A fitted model's guesses for real and hypothetical materials (not simulated directly):

Ag₅Au₃Si₂ [Cmcm, No. 63] | ML-DFT-r2SCAN | formation energy 0.04 eV per atom
CaMn₄(TeO₃)₄Br₂ [C2/c, No. 15] | ML-r2SCAN+U+rVV10 | formation energy -1.68 eV per atom
Sr2MgPt3Ge4 [P21/c] | ML-DFT-r2SCAN | formation energy -0.81 eV per atom
Hf₃W₂MoB₄ [P4/mmm, No. 123] | ML-DFT-r2SCAN | formation energy -0.65 eV per atom
Li₂Tl₂HgCdS₄ [P4̄m2, No. 115] | ML-DFT-r2SCAN | formation energy -0.76 eV per atom
RbLiYCl₅ [C2/c, No. 15] | ML-r2SCAN+rVV10 | formation energy -2.47 eV per atom
Al8N4Cl4O7 [R-3] | ML-DFT-r2SCAN | formation energy -2.24 eV per atom
RhPO₄ [Cmcm, No. 63] | ML-DFT-HSE06 | formation energy -1.69 eV per atom